Surrogate-model predictions

N on O's site next to interstitial Cl in MgO (Fm-3m) was studied in ML-predicted hybrid DFT (HSE06), where its binding energy (positive if they attract) (N_O(-1) + Cl_i(+1) → N_O–Cl_i(0)) equals 1.71 eV. Within ML-hybrid DFT (HSE06), a defect pair of As on the Y site and Zr on the Y site in cubic yttrium oxide (Ia-3, #206) is found to have a binding energy (positive if they attract) (As_Y(-2) + Zr_Y(+1) → As_Y–Zr_Y(-1)) of 0.88 eV. Within ML-hybrid DFT (HSE06), Be on Ge's site next to Br on O's site in rutile GeO2 (P42/mnm) is found to have a binding energy (positive if they attract) (Be_Ge(-1) + Br_O(+1) → Be_Ge–Br_O(0)) of 1.93 eV. A defect pair of Te on the O site and a Cl interstitial defect in monoclinic zirconia was studied in estimated hybrid DFT (HSE06), where its binding energy (positive if they attract) (Te_O(+6) + Cl_i(+1) → Te_O–Cl_i(+7)) equals -0.26 eV. Al on B's site next to interstitial K in h-BN (P63/mmc) was studied in ML-hybrid DFT (HSE06), where its binding energy (positive if they attract) (Al_B(-2) + K_i(+1) → Al_B–K_i(-1)) equals 3.38 eV. Within surrogate hybrid DFT (HSE06), a defect pair of Be on the Si site and Ti on the C site in 4H-silicon carbide is found to have a binding energy (positive if they attract) (Be_Si(-2) + Ti_C(0) → Be_Si–Ti_C(-2)) of 0.85 eV. A defect pair of Ga on the Al site and a Ni interstitial defect in α-alumina (R-3c, #167) was studied in surrogate hybrid DFT (HSE06), where its binding energy (positive if they attract) (Ga_Al(0) + Ni_i(0) → Ga_Al–Ni_i(0)) equals 0.32 eV. Within ML-predicted hybrid DFT (HSE06), a defect pair of Mg on the Sn site and Si on the O site in rutile tin dioxide (P4<sub>2</sub>/mnm, #136) is found to have a binding energy (positive if they attract) (Mg_Sn(-2) + Si_O(+4) → Mg_Sn–Si_O(+2)) of 4.66 eV. Ga on Te's site next to interstitial O in zinc-blende CdTe (F-43m) was studied in ML-estimated hybrid DFT (HSE06), where its binding energy (positive if they attract) (Ga_Te(-1) + O_i(0) → Ga_Te–O_i(-1)) equals 0.39 eV. A defect pair of F on the As site and a Ni interstitial defect in zincblende aluminum arsenide was studied in ML-estimated hybrid DFT (HSE06), where its binding energy (positive if they attract) (F_As(-2) + Ni_i(0) → F_As–Ni_i(-2)) equals 0.96 eV. B on Al's site next to Sn on Al's site in wurtzite AlN (P63mc) was studied in ML-predicted hybrid DFT (HSE06), where its binding energy (positive if they attract) (Fermi level at the valence band's top) equals -0.33 eV. In on Ga's site next to Zn on Ga's site in beta-Ga2O3 (C2/m) was studied in ML-predicted hybrid DFT (HSE06), where its binding energy (positive if they attract) (In_Ga(0) + Zn_Ga(0) → In_Ga–Zn_Ga(0)) equals 0.03 eV. Within surrogate hybrid DFT (HSE06), a defect pair of Ba on the Zn site and Ta on the Ga site in InGaZnO<sub>4</sub> (IGZO) (P2/m, #10) (ordered alloy) is found to have a binding energy (positive if they attract) (between neutral defects) of 0.19 eV. Within ML-predicted hybrid DFT (HSE06), a defect pair of Sr on the Ga site and Te on the As site in cubic gallium arsenide is found to have a binding energy (positive if they attract) (Fermi level at the conduction band's bottom) of 0.43 eV. A defect pair of Ta on the Hf site and W on the Hf site in monoclinic hafnium oxide was studied in surrogate hybrid DFT (HSE06), where its binding energy (positive if they attract) (Ta_Hf(0) + W_Hf(0) → Ta_Hf–W_Hf(0)) equals 0.11 eV. A defect pair of C on the O site and Cd on the Si site in alpha-quartz silica was studied in ML-predicted hybrid DFT (HSE06), where its binding energy (positive if they attract) (between neutral defects) equals 5.35 eV.